Estimates for ideal, clean interfaces

ML-predicted r2SCAN+rVV10 gives LaNi2(111)/YB2(10-11) an interfacial work of separation of 2.22 J m⁻².

ML-predicted r2SCAN+rVV10 predicts that CoSn(10-10)/ZrPtGe(100) has an interfacial work of separation of 3.43 J m⁻².

ML-predicted r2SCAN+rVV10 predicts that SrTiN2(001)/Ba3GeO(010) has an interfacial work of separation of 0.65 J m⁻².

ML-predicted r2SCAN+rVV10 predicts that Sm(0001)/HfGe2(010) has an interfacial work of separation of 2.83 J m⁻².

ML-predicted r2SCAN+rVV10 gives Ti5Si3(10-10)/PtCoO2(0001) an interfacial work of separation of 7.01 J m⁻².

ML-predicted r2SCAN+rVV10 predicts that the Cd(0001)–GeO2(101) (rutile structure) interface (remark: this method failed a lab check: a work of adhesion's change between two substrates) has an interfacial work of separation of 0.8 J m⁻².

ML-predicted r2SCAN+rVV10 gives Pt2Ge(10-10)/AgTcO4(101) (remark: this method failed a lab check: work of separation) an interfacial work of separation of 0.99 J m⁻².

ML-predicted r2SCAN+rVV10 predicts that Pm-3m VIr3(100) on Pnma PtGe(001) has an interfacial work of separation of 4.08 J m⁻².

ML-predicted r2SCAN+rVV10 predicts that Tl(10-11)/LaSb(100) has an interfacial work of separation of 0.85 J m⁻².

ML-predicted r2SCAN+rVV10 gives MoGe2(001)/Mo3B2(110) an interfacial work of separation of 4.45 J m⁻².

ML-predicted r2SCAN+rVV10 predicts that P-62m CaAgAs(10-10) on P3221 CaIr2P2(10-10) has an interfacial work of separation of 1.86 J m⁻².

ML-predicted r2SCAN+rVV10 gives Zr(0001)/TiB2(10-11) an interfacial work of separation of 4.48 J m⁻².

ML-predicted r2SCAN+rVV10 predicts that TaRu(101)/MgSc2S4(110) (remark: this method failed a lab check: work of separation) has an interfacial work of separation of 1.71 J m⁻².

ML-predicted r2SCAN+rVV10 predicts that Os(0001)/LaBr3(10-10) (remark: this method failed a lab check: work of separation) has an interfacial work of separation of 0.46 J m⁻².

ML-predicted r2SCAN+rVV10 predicts that Cu3VSe4(100)/RbAu(100) has an interfacial work of separation of 0.99 J m⁻².

ML-predicted r2SCAN+rVV10 predicts that Cu(100)/Os(0001) has an interfacial work of separation of 4.16 J m⁻².

ML-predicted r2SCAN+rVV10 predicts that ThSe2(101)/SrGa4O7(100) has an interfacial work of separation of 1.25 J m⁻².

ML-predicted r2SCAN+rVV10 predicts that ScAl3(110)/NbSi2(10-10) has an interfacial work of separation of 2.65 J m⁻².

ML-predicted r2SCAN+rVV10 predicts that I4/m Zr5Te4(110) on Pnma SrRuO3(100) has an interfacial work of separation of 1.68 J m⁻².

ML-predicted r2SCAN+rVV10 gives YNi2(110)/ZrB12(110) an interfacial work of separation of 4.55 J m⁻².

ML-predicted r2SCAN+rVV10 gives Fm-3m TiC(100) on Fm-3m ThSe(100) an interfacial work of separation of 1.67 J m⁻².

ML-predicted r2SCAN+rVV10 gives GaAs(110)/BP(110) an interfacial work of separation of 1.53 J m⁻².

ML-predicted r2SCAN+rVV10 gives Fm-3m Ag(110) on Fm-3m CaF2(111) (remark: this method failed a lab check: work of separation) an interfacial work of separation of 0.43 J m⁻².

ML-predicted r2SCAN+rVV10 predicts that I4/mmm TiAl3(112) on R-3m Sr3P2O8(01-12) (remark: this method failed a lab check: work of separation) has an interfacial work of separation of 0.82 J m⁻².

ML-predicted r2SCAN+rVV10 predicts that PdCu3(100)/HfS3(001) (remark: this method failed a lab check: work of separation) has an interfacial work of separation of 1.45 J m⁻².

ML-predicted r2SCAN+rVV10 gives Zr5Te4(110)/Na2S5(011) (remark: this method failed a lab check: work of separation) an interfacial work of separation of 0.8 J m⁻².

ML-predicted r2SCAN+rVV10 gives the Ti(0001)–C(0001) (graphite structure) interface (remark: this method failed its lab check) an interfacial work of separation of 1.79 J m⁻².

ML-predicted r2SCAN+rVV10 predicts that Nb3B2(100)/Pd(100) has an interfacial work of separation of 4.72 J m⁻².

ML-predicted r2SCAN+rVV10 gives Ga(111)/Ru(0001) an interfacial work of separation of 3.64 J m⁻².

ML-predicted r2SCAN+rVV10 gives P63/mmc Tm(0001) on I4/mmm Na2HgO2(001) (remark: this method failed a lab check: work of separation) an interfacial work of separation of 2.66 J m⁻².

ML-predicted r2SCAN+rVV10 gives Ni(111)/V8N(100) an interfacial work of separation of 5.49 J m⁻².

ML-predicted r2SCAN+rVV10 gives the K(110)–TiSi2(111) (C49 structure) interface (remark: this method has passed no lab check, and failed one on pairs that react) an interfacial work of separation of 1.03 J m⁻².